Estimated by a model fitted to DFT

## cubic ScAuSn(100) covered by hexagonal LaBr3(11-20)
ML-estimated r2SCAN+rVV10 results
work of separation W_sep: 0.73 J/m^2

## cubic ZnSe(110) covered by half-Heusler LiZnN(110)
ML-estimated r2SCAN+rVV10 results
work of separation W_sep: 0.76 J/m^2

## cubic BaF2(111) covered by trigonal Ti2O(0001)
ML-estimated r2SCAN+rVV10 results
remark: this method failed a lab check: work of separation
work of separation W_sep: 1.1 J/m^2

## α-BiTaO4(110) covered by C40 NbGe2(10-10)
ML-estimated r2SCAN+rVV10 results
remark: this method failed a lab check: work of separation
work of separation W_sep: 1.85 J/m^2